Surrogate-model predictions (not first-principles results).

Sc2(SO4)3 (space group Fmmm), (012) surface, from the bulk band edges; ML-HSE06; ionization potential (IP): 9.38 eV
AgAlSeS (space group Cc), (010) surface, from the bulk band edges; ML-r2SCAN; ionization potential (IP): 6.13 eV
MnB2O4 (space group P21/c), (001) surface, from the bulk band edges; ML-r2SCAN+U; ionization potential (IP): 6.75 eV
CdCO3 (space group R3c), (11-20) facet, from the bulk band edges; ML-r2SCAN; ionization potential (IP): 7.31 eV
Nb2Al3AsO12 (space group P3121), (01-11) facet, from the bulk band edges; ML-r2SCAN; ionization potential (IP): 8.02 eV
CdAl10O16 (space group R3m), (10-14) facet, from the bulk band edges; ML-r2SCAN; ionization potential (IP): 6.61 eV
(NO2)NbF6 (space group Cmmm), (221) surface, from the bulk band edges; ML-HSE06; ionization potential (IP): 11.12 eV
NiBeP2O7 (space group P-1), (101) facet, from the bulk band edges; ML-r2SCAN; ionization potential (IP): 8.44 eV
BaSn(OH)6 (space group P21/c), (001) surface, from the bulk band edges; ML-HSE06; ionization potential (IP): 7.11 eV
TaPSe5 (space group C2/c), (11-1) facet, from the bulk band edges; ML-r2SCAN+U; ionization potential (IP): 5.61 eV
BaAgTeF (space group P4/nmm), (102) surface, from the bulk band edges; ML-r2SCAN+rVV10; ionization potential (IP): 4.12 eV
PrPaO4 (space group I41/amd), (100) facet, from the bulk band edges; ML-r2SCAN (remark: 4f levels left out); ionization potential (IP): 6.35 eV